Properties predicted by machine learning (not simulated directly).

ML-r²SCAN gives Cd<sub>2</sub>Ge<sub>2</sub>As<sub>3</sub>P in C2, No. 5 an average phonon wavenumber of 173 cm⁻¹. ML-r²SCAN predicts that K<sub>3</sub>AlIn<sub>6</sub>O<sub>12</sub> in P-4, No. 81 has an average phonon wavenumber of 311 cm⁻¹. ML-r²SCAN+U gives ZnFeSi<sub>2</sub>O<sub>6</sub> in C2/c, No. 15 an average phonon wavenumber of 464 cm⁻¹. ML-r²SCAN+rVV10 predicts that InSiS3 in P3m1 has an average phonon wavenumber of 248 cm⁻¹.